ML-DFT (r2SCAN) gives AgAl4O7 (#12) an optical dielectric constant calculated with r2SCAN of 4.40.
ML-DFT (r2SCAN) predicts that the (1 0 1) surface plane of Fe2ZrGa (#51) has a workfunction of 3.90 eV.
ML-DFT (PBEsol) gives Zr12Nb6Hg4C4N13 (R-3m) a B0 of 213 GPa.
ML-r²SCAN+rVV10 gives the (1 1 1) surface plane of C5H5BO4 (#14) (from the bulk band edges) a VBM depth below vacuum of 6.52 eV.